Learned estimates of DFT results (not first-principles results):

BeO(10−10) with an Al(111) overlayer by ML-r²SCAN+rVV10 (remark: this method failed a lab check) → interface separation energy 0.41 J m-2
Pt2Si(112) with a Sb(0001) overlayer by ML-r²SCAN+rVV10 (remark: this method failed a lab check) → interface separation energy 1.27 J m-2
CoSi2(111) with a Hf(0001) overlayer by ML-r²SCAN+rVV10 (remark: this method failed a lab check) → interface separation energy 4.37 J m-2
KBr(001) with a Ca(111) overlayer by ML-r²SCAN+rVV10 (remark: this method failed a lab check) → interface separation energy 0.24 J m-2
WO3(001) with a CoAl(110) overlayer by ML-r²SCAN+rVV10 (remark: this method failed a lab check) → interface separation energy 1.05 J m-2
Ga-ended Ti2GaC(0001) with a Fe(110) overlayer by ML-r²SCAN+rVV10 (remark: this method failed a lab check) → interface separation energy 3.85 J m-2
La(111) on Al2SiO5(101) (andalusite structure) by ML-r²SCAN+rVV10 (remark: this method failed a lab check) → interface separation energy 1.40 J m-2
BeO(10−10) with a Pt(111) overlayer by ML-r²SCAN+rVV10 (remark: this method failed a lab check) → interface separation energy 0.79 J m-2
TiO2-ended BaTiO3(001) with a TiAl(101) overlayer by ML-r²SCAN+rVV10 (remark: this method failed a lab check) → interface separation energy 2.34 J m-2
LiGaO2(010) with a TiN(001) overlayer by ML-r²SCAN+rVV10 (remark: this method failed a lab check) → interface separation energy 1.43 J m-2
HfN(110) with a Be(0001) overlayer by ML-r²SCAN+rVV10 (remark: this method failed a lab check) → interface separation energy 3.20 J m-2
Al(001) on Ti-ended CaTiO3(010) (orthorhombic perovskite structure) by ML-r²SCAN+rVV10 (remark: this method failed a lab check) → interface separation energy 1.34 J m-2
B-ended MoB2(0001) with a Cr(110) overlayer by ML-r²SCAN+rVV10 (remark: this method failed a lab check) → interface separation energy 4.83 J m-2
Fe(110) on In2O3(110) (bixbyite structure) by ML-r²SCAN+rVV10 (remark: this method failed a lab check) → interface separation energy 2.32 J m-2
Si-ended V3Si(111) with a Ni(001) overlayer by ML-r²SCAN+rVV10 (remark: this method failed a lab check) → interface separation energy 4.57 J m-2
Sr-ended SrHfO3(101) with a Tl(0001) overlayer by ML-r²SCAN+rVV10 (remark: this method failed a lab check) → interface separation energy 0.60 J m-2